Learned estimates of DFT results for known or invented materials (not first-principles results)

With ML-r2SCAN meta-GGA, we obtain for Hf₂NiIr [P1] a rigidity modulus of 50 GPa.
With ML-r2SCAN meta-GGA, we obtain for Y₄Ir₂Ga₅ [P2/m] a rigidity modulus of 35.3 GPa.
With ML-r2SCAN meta-GGA, we obtain for Y₂Rh₄ZnSb₃ [R3] a rigidity modulus of 30.5 GPa.
With ML-r2SCAN meta-GGA, we obtain for CrRuP₆ [Pna2₁] a rigidity modulus of 116 GPa.